Throughout this document, values are a machine-learned model's estimates of what the named functional would produce, not calculations or measurements. Some random noise has been added.

Result for an interface between TiAl3 and Si(001) containing an interstitial C atom (remark: an idealized interface), estimated r2SCAN level, segregation energy (energy change on moving the dopant from inside the semiconductor to its most stable interface site): -2.2 eV.
As for an interstitial H atom at the interface between MoAl5 and Si(111) (remark: an idealized interface), the bulk-to-interface segregation energy with estimated r2SCAN comes out at about -1.0 eV.
For interstitial Cu located at the Ge(001)/amorphous Al2Si2O7 boundary (remark: an idealized interface; a learned potential made the glass), we find the estimated r2SCAN segregation energy (energy change on moving the dopant from inside the semiconductor to its most stable interface site) to be -1.46 eV.
When N at an interstitial site at an interface site in the amorphous HfO2/Ge(001) stack (remark: an idealized interface; a learned potential made the glass) is treated with estimated r2SCAN, the segregation energy per dopant atom is -0.6 eV.
Our estimated r2SCAN estimate of the solute segregation energy (energy with the dopant at its preferred interface site less that with it in the semiconductor) for the Nb_i defect at the Si(111) face beneath a layer of Cu (remark: an idealized interface) is -1.56 eV.
For substitutional Mg on the Si site at the interface of Si(110) with an overlayer of Ti2Pd (relaxed from COD 1522585) (remark: an idealized interface), the segregation energy (energy change on moving the dopant from inside the semiconductor to its most stable interface site) expected from estimated r2SCAN is about -3.05 eV.
We report the estimated r2SCAN segregation energy (final minus initial energy as the dopant leaves the semiconductor interior for the best interface site) for substitutional Be sitting between the Mo3Si (A15) film and the Ge(111) surface (remark: an idealized interface) as -0.7 eV.
Using estimated r2SCAN, we find that the segregation energy (dopant energy at the best interface site minus that inside the semiconductor) for the Zn-on-Si substitution at the plane of contact between HfN (rock salt) and Si(110) (remark: an idealized interface) is -1.3 eV.
Estimated r2SCAN predicts the segregation energy (minimum dopant energy over interface sites minus its energy within the semiconductor) for an extra Co atom between lattice sites at the plane of contact between amorphous Ta0.6Si0.4O2.3 and Si(001) (remark: an idealized interface; a learned potential made the glass) to be -0.1 eV.
Q: What is the estimated r2SCAN segregation energy (energy change on moving the dopant from inside the semiconductor to its most stable interface site) for the B_Ge substitutional defect at the junction of LaSi and Ge(001) (remark: an idealized interface)? A: -0.67 eV.
As for the Al_i defect at the interface of Si(001) with an overlayer of PdAs2 (relaxed from COD 9012346) (remark: an idealized interface), the segregation energy (final minus initial energy as the dopant leaves the semiconductor interior for the best interface site) with estimated r2SCAN comes out at -2.9 eV.
If estimated r2SCAN is used for an interstitial N atom located at the Si(110)/Ni2Ge (Co2Si type) boundary (remark: an idealized interface), the resulting dopant segregation energy (best interface site relative to the semiconductor interior, negative if the interface is preferred) is -1.7 eV.
If estimated r2SCAN is used for the amorphous Y0.6B0.4O1.5/Si(001) interface with the Al_i defect (remark: an idealized interface; a learned potential made the glass), the resulting interface segregation energy (referenced to the dopant inside the semiconductor, negative if the best interface site attracts it) is -0.8 eV.
The estimated r2SCAN number for the segregation energy (dopant energy at the best interface site minus that inside the semiconductor) of NbSi2 on Ge(110) with Al on a host lattice site at the interface (remark: an idealized interface) is about -0.47 eV.
We consider interstitial Na at the interface of amorphous Y0.9Hf0.1O1.55 on SiGe3(001) (remark: an idealized interface; a learned potential made the glass), for which the estimated r2SCAN best-site segregation energy (interface minus semiconductor interior) is -3.12 eV.
Estimated segregation energy (best interface site versus semiconductor bulk, negative values favour pile-up) for the Mo3P/Si(111) interface with the H interstitial (remark: an idealized interface) (estimated r2SCAN): -0.9 eV.
According to estimated r2SCAN, the dopant segregation energy for Ti at an interstitial site sitting between the amorphous Zr0.9Al0.1O1.95 film and the Si(001) surface (remark: an idealized interface; a learned potential made the glass) equals -0.01 eV.
Entry for Ga on the Si sublattice at an interface site in the amorphous Si0.9Ge0.1O2/Si(001) stack (remark: an idealized interface; a learned potential made the glass): estimated r2SCAN best-site segregation energy (interface minus semiconductor interior) = -0.3 eV.
